Estimated by a model fitted to DFT

Compound & Theory & Remark & Work of separation [J/m²] \\
\hline
thallium bromide (110) [Pm$\bar{3}$m]/praseodymium(III) oxide (110) [Ia$\bar{3}$] junction & surrogate r2SCAN+rVV10 & - & 0.9 \\
Im-3m V(100) on R-3m Sr2NI(0001) & surrogate r2SCAN+rVV10 & this method failed a lab check: work of separation & 0.4 \\
Hf$_{5}$Te$_{4}$(110) [I4/m]/NdPt$_{2}$(110) [Fd$\bar{3}$m] junction & surrogate r2SCAN+rVV10 & - & 2 \\
NbPd$_{3}$(001) [I4/mmm]/yttrium nitride (100) [Fm$\bar{3}$m] junction & surrogate r2SCAN+rVV10 & this method failed a lab check: work of separation & 2.2 \\
aluminum(111) [Fm$\bar{3}$m]/calcium sulfide (100) [Fm$\bar{3}$m] junction & surrogate r2SCAN+rVV10 & this method failed a lab check: work of separation & 0.5 \\
Mo$_{3}$Te$_{4}$(10$\bar{1}$1) [R$\bar{3}$]/hafnium nitride (100) [Fm$\bar{3}$m] junction & surrogate r2SCAN+rVV10 & - & 1.6 \\
platinum ditelluride (0001) [P$\bar{3}$m1]/cesium tellurium bromide (111) [Fm$\bar{3}$m] junction & surrogate r2SCAN+rVV10 & this method failed a lab check: work of separation & 0.3 \\
ZrIr$_{3}$(100) [Pm$\bar{3}$m]/CuAl(001) [C2/m] junction & surrogate r2SCAN+rVV10 & - & 6 \\
P6/mmm BaAg5(0001) on Fddd TiGe2(010) & surrogate r2SCAN+rVV10 & - & 1.8 \\
silver(111) [Fm$\bar{3}$m]/sodium(110) [Im$\bar{3}$m] junction & surrogate r2SCAN+rVV10 & - & 1.2 \\
Ta$_{3}$AlC$_{2}$(0001) [P6$_{3}$/mmc]/niobium ditelluride (20$\bar{1}$) [C2/m] junction & surrogate r2SCAN+rVV10 & - & 1.9 \\
C2/m CoGe(001) on Pnma BaI2(101) & surrogate r2SCAN+rVV10 & this method failed a lab check: work of separation & 0.8 \\
Cc Cu2SnS3(010) on R-3m SrCN2(01-12) & surrogate r2SCAN+rVV10 & - & 1 \\
titanium disilicide (010) [Cmcm]/thallium bismuth sulfide (10$\bar{1}$4) [R$\bar{3}$m] junction & surrogate r2SCAN+rVV10 & this method failed a lab check: work of separation & 1.8 \\
neodymium monosulfide (100) [Fm$\bar{3}$m]/neodymium monotelluride (100) [Fm$\bar{3}$m] junction & surrogate r2SCAN+rVV10 & - & 0.8 \\
Pm-3m ZrIr3(100) on Pm-3m YMg(111) & surrogate r2SCAN+rVV10 & - & 4.2 \\
NbAu$_{2}$(11$\bar{2}$0) [P6/mmm]/LaMg(110) [Pm$\bar{3}$m] junction & surrogate r2SCAN+rVV10 & - & 3.1 \\
TmIn$_{3}$(110) [Pm$\bar{3}$m]/tetrairon nitride (110) [Pm$\bar{3}$m] junction & surrogate r2SCAN+rVV10 & - & 2.8 \\
P6/mmm Li3N(11-20) on P21/c HfO2(111) & surrogate r2SCAN+rVV10 & - & 2.2 \\
R-3m KErS2(0001) on I4/m Ga2Te5(100) & surrogate r2SCAN+rVV10 & - & 0.3 \\
titanium(0001) [P6$_{3}$/mmc]/Pt$_{2}$Te$_{3}$(0001) [R$\bar{3}$m] junction & surrogate r2SCAN+rVV10 & - & 2.2 \\
Fm-3m Pd(111) on Pm-3m FeCo(110) & surrogate r2SCAN+rVV10 & - & 4.1 \\
tantalum(110) [Im$\bar{3}$m]/lithium sulfide (110) [Fm$\bar{3}$m] junction & surrogate r2SCAN+rVV10 & this method failed a lab check: work of separation & 1.4 \\
lanthanum monoselenide (100) [Fm$\bar{3}$m]/tantalum monoboride (001) [Cmcm] junction & surrogate r2SCAN+rVV10 & - & 2.6 \\